Task: estimate the ML-r2SCAN meta-GGA result for Ba and Cr on each other's sites in BaCrAsO6 in P312 (charge: 0).
Answer: energy required to interchange two atoms on nearby lattice sites 5.50 eV